Estimates, from a fitted model

# ML-estimated mean atomic volume [Å³]; ML-estimated Debye temperature Θ_D [kelvin]; ML-estimated thermal conductivity [W m⁻¹ K⁻¹]; ML-estimated enthalpy of formation [eV per atom]
Rb3PO4: 18.5 250 1.07 -2.48
Pr2Mn3Ag9As7: 19.4 210 0.91 -0.37
GdAg3B2O6: 12.9 290 1.41 -1.97
Sr2Ta2Ti2OF2: 17.2 290 2.18 -1.97
LaO0.83F0.17IrSe2: 20 210 1.75 -1.69
Dy4B3As3Pb3O21: 12.8 360 1.46 -2.50
Rb0.75Cs0.25CeEuS3: 30 220 1.30 -2.23
NdCo4P12: 14.2 600 7.8 -0.59
La5Cu4As4O4F2: 17.3 290 1.85 -2.31
K5Ta21S23: 21 220 3.55 -1.14
ScFe3B4O12: 9.6 630 8.0 -2.44
BiAsPbS4: 24 190 0.58 -0.34
YNiS2O8: 11.8 490 3.66 -2.12
Cr2TeSe2: 21 240 2.09 -0.61
ordered Hg0.5Mg0.25Zn0.25S: 23 220 0.94 -0.76
Sn3Ag2P10: 21 320 1.96 -0.09
ZrS0.1Se1.9O6: 15.4 280 2.34 -1.90
Li3V0.92P0.08O4: 10.7 570 4.21 -2.51
RhGe0.9Ga0.1: 14.8 350 10.1 -0.56
Cd3SO6 (P3121, No. 152): 13.4 290 2.66 -1.53
K5HfN3: 22 260 1.84 -0.49
AlHg: 19.7 150 56 -0.06
NiC3N7Ti4: 10.4 590 8.3 -0.83
EuGe2: 23 240 8.1 -0.62